Read every value below as a machine-learned estimate of what the stated method would give, not as a calculation or measurement. Some random noise has been added.

Our ML-r2SCAN estimate of the relaxed adhesion energy (work per area to split the interface, minimized over which surface keeps the impurity) for NiAl(110) in contact with B-ended aluminium diboride-type YB2(0001) across an interface containing 7.4 atoms of H per square nanometre (remark: not checked against measurements) is 2.25 J/m2.
According to ML-r2SCAN+rVV10, the relaxed work of separation (cost per unit area of detaching the film, with the impurity on the more favourable face) for Ir(111) deposited over 1.1e15 Mn atoms per square centimetre on Al-ended 312 MAX-type Ti3AlC2(0001) (remark: this method has passed no lab check, and failed one on pairs that react) equals 4.3 J/m2.
For the Mo(110)/CrB-type NbB(010) boundary decorated with 12.0 O atoms per square nanometre (remark: not checked against measurements), ML-r2SCAN gives the relaxed work of adhesion as about 3.2 J/m2.
At the ML-r2SCAN level, the work of separation (relaxed separated slabs minus the joined interface, per unit area, with the impurity on its preferred side) for the Na(110)/TiO2-ended cubic perovskite-type SrTiO3(001) boundary decorated with 1.3e15 atoms/cm² of B (remark: not checked against measurements) is 0.8 J/m2.
Result for Ti-ended Ti2AlN(0001) (211 MAX structure) covered first with a sheet density of 6.5e14 H atoms per cm² and then with Nb(110) (remark: this method has passed no lab check, and failed one on pairs that react), ML-r2SCAN+rVV10 level, film-substrate work of separation (including relaxation, with the impurity remaining on the surface where it is more stable): 4.00 J/m2.
[ML-r2SCAN] The relaxed separation work (lower of the values for leaving the impurity on the film or on the substrate) for the interface between RuAl(110) and MoB2(10-14) (rhombohedral MoB2 structure) containing Ti impurities at 1.3e15 cm⁻² (remark: not checked against measurements) is about 4.5 J/m².
Our ML-r2SCAN estimate of the relaxed work of separation for the Os(0001)/B-type pentoxide-type Nb2O5(111) interface with 2.0e14 atoms/cm² of S (remark: not checked against measurements) is 0.0 J/m2.
System: the Bi(0001)/NiGe(011) (MnP structure) boundary decorated with 1.50 ML of O (remark: this method has passed no lab check, and failed one on pairs that react); functional: ML-r2SCAN+rVV10; relaxed separation energy per unit area: about 1.1 J/m².
Next is VC(110) (rock salt structure) covered first with B at an areal density of 5.5 nm^-2 and then with RuAl(110) (remark: not checked against measurements), where ML-r2SCAN puts the relaxed interfacial work of separation at about 3.1 J/m².
We consider Mg(0001) in contact with FeB-type TiB(210) across an interface containing Zr at 0.89 monolayer coverage (remark: this method has passed no lab check, and failed one on pairs that react), for which the ML-r2SCAN+rVV10 relaxed separation work (lower of the values for leaving the impurity on the film or on the substrate) is 1.78 J/m².
At the ML-r2SCAN+rVV10 level, the relaxed adhesion energy (work per area to split the interface, minimized over which surface keeps the impurity) for the Au(111)/FeSi-type RhSi(001) junction incorporating an amount of B equivalent to 0.47 ML (remark: this method has passed no lab check, and failed one on pairs that react) is about 2.13 J/m2.
